Crystal	Space group	System	Theory	Surface energy per unit area [J m⁻²]
BeCd3Te4 (111) surface	F-43m	-	ML-r²SCAN+rVV10	0.5
KGaGeAs2	R3m	(11-20) surface	ML-DFT-r2SCAN	0.6
Ag4GaAl2 (11-20) surface	P3m1	-	ML-DFT-r2SCAN	0.8
Sm3Mg4Ni4 (011) surface	Immm	-	ML-DFT-r2SCAN	1.1
InAgBr2Cl2	Cmmm	(110) surface	ML-DFT-r2SCAN	0.1
C15H11NO2S6 (010) surface	P-1	-	ML-r²SCAN+rVV10	0.1
CaBiSiS4 (112) surface	P4/nnc	-	ML-r²SCAN+rVV10	0.4
RaTaO3 (011) surface	Cmcm	-	ML-DFT-r2SCAN	0.8
Rb2Sr2Be3F12	P213	(110) surface	ML-DFT-r2SCAN	0.5
TiNiGe (10-10) surface	P63mc	-	ML-DFT-r2SCAN	2.3
La2TaC2 (01-12) surface	P-3m1	-	ML-DFT-r2SCAN	0.8
La4ThN5 (110) surface	I4/m	-	ML-DFT-r2SCAN	0.9